Estimates, from a fitted model

ML-estimated band gap E_g [electronvolts]
GaAlZnSe2O2 | 3.25
ZrSe1.98S0.02 | 1.13
Mn0.08Sr0.92Se | 3.19
LiC0.99S0.99N0.99I0.01 | 5.17
FeIn2Te4 | 0.92
Ba3In2(VO4)4 | 2.74
Al3LuS6 | 3.26
KO0.7Se1.3Sm | 3.06